Surrogate-model predictions

Crystal, Space group, Case, Functional, Pair binding energy (O_Zn(+2) + Sn_Zn(+2) → O_Zn–Sn_Zn(+4)) [eV]
InGaZnO4, P2/m, "nearest-neighbor pair of Sn on the Zn site and substitutional O on the Zn sublattice, an ordered alloy", surrogate HSE06, -0.98